A fitted model's guesses for possibly hypothetical materials.

* Bi2Ge3O9 [P6_3/m], N_O center, growth conditions giving the lowest defect formation energy: ML-r²SCAN with HSE06 band edges (remark: further charges may be stable) formation energy with Fermi level at valence band top (charge -1) 5.1 eV
* Mg8SrBa3O12 [I-4], S_O center, growth conditions giving the lowest defect formation energy: ML-r²SCAN with HSE06 band edges (remark: further charges may be stable) formation energy with Fermi level at valence band top (charge -1) 6.8 eV
* Nb2PS10 [P2_12_12], N_S center, growth conditions giving the lowest defect formation energy: ML-r²SCAN+rVV10 with HSE06 band edges (remark: further charges may be stable) formation energy with Fermi level at valence band top (charge -1) 2.9 eV
* Mg3Te2Se [Cc], Ni_Mg center, growth conditions giving the lowest defect formation energy: ML-r²SCAN+rVV10 with HSE06 band edges (remark: further charges may be stable) formation energy with Fermi level at valence band top (charge -1) 3.0 eV